# Neural-network predictions for real and hypothetical materials (not first-principles results)

Calculations on the point defect Si$_{O}$ in orthorhombic MgGe$_2$O$_5$ in Cmcm (Δμ at the growth limit of lowest defect ΔH$_f$) with ML-r²SCAN with HSE06 band edges (remark: further charges may be stable) yield a formation energy with Fermi level in mid gap of 4.0 eV.

With ML-r²SCAN+rVV10 with HSE06 band edges, we obtain for Ag on Cd's site in Cu2CdSnTe4 in I-42m (in the growth that favours it most) (remark: further charges may be stable) a formation energy with Fermi level in mid gap of 0.1 eV.

Calculations on the point defect Al$_{Zn}$ in tetragonal Zn$_2$SiAs$_2$Se in I$\bar{4}$m2 (Δμ at the growth limit of lowest defect ΔH$_f$) with ML-r²SCAN with HSE06 band edges (remark: further charges may be stable) yield a formation energy with Fermi level in mid gap of 0.4 eV.

With ML-r²SCAN+rVV10 with HSE06 band edges, we obtain for F on O's site in Zn4(P2O6)3 in C2/m (in the growth that favours it most) (remark: further charges may be stable) a formation energy with Fermi level in mid gap of 0.8 eV.

With ML-r²SCAN with HSE06 band edges, we obtain for Ba on Sr's site in Sr7Zr(BO3)6 in R-3 (in the growth that favours it most) (remark: further charges may be stable) a formation energy with Fermi level in mid gap of 0.3 eV.

Calculations on the point defect F$_{S}$ in monoclinic HfS$_3$ in P2$_1$/m (Δμ at the growth limit of lowest defect ΔH$_f$) with ML-r²SCAN+rVV10 with HSE06 band edges (remark: further charges may be stable) yield a formation energy with Fermi level in mid gap of 1.2 eV.

With ML-r²SCAN with HSE06 band edges, we obtain for the point defect Ni$_{Zn}$ in tetragonal ordered Mg$_{0.25}$Zn$_{0.75}$S in I$\bar{4}$2m (Δμ at the growth limit of lowest defect ΔH$_f$) (remark: further charges may be stable) a formation energy with Fermi level in mid gap of 0.5 eV.

Calculations on the point defect H$_{i}$ in orthorhombic TaAlO$_4$ in Pbcn with an ML model of the study of a defect (r²SCAN, against HSE06's band edges) (remark: further charges may be stable) yield a defect's formation energy in mid-gap, under the growth that favours it of 0.1 eV.

With an ML model of the study of a defect (r²SCAN+rVV10, against HSE06's band edges), we obtain for the point defect H$_{i}$ in tetragonal GaInCuAgTe$_4$ in I$\bar{4}$ (remark: further charges may be stable) a defect's formation energy in mid-gap, under the growth that favours it of 1.9 eV.

With an ML model of the study of a defect (r²SCAN+rVV10, against HSE06's band edges), we obtain for the point defect Ni$_{i}$ in tetragonal AlBe$_2$LiS$_4$ in I$\bar{4}$ (remark: further charges may be stable) a defect's formation energy in mid-gap, under the growth that favours it of 1.8 eV.

Calculations on Sr vacancy in Sr2SiSe4 in P21/m (in the growth that favours it most) with ML-r²SCAN+rVV10 with HSE06 band edges (remark: further charges may be stable) yield a formation energy with Fermi level in mid gap of -0.2 eV.

Calculations on the point defect N$_{Si}$ in tetragonal Zn$_2$GeSiAs$_4$ in I$\bar{4}$ (Δμ at the growth limit of lowest defect ΔH$_f$) with ML-r²SCAN with HSE06 band edges (remark: further charges may be stable) yield a formation energy with Fermi level in mid gap of 3.5 eV.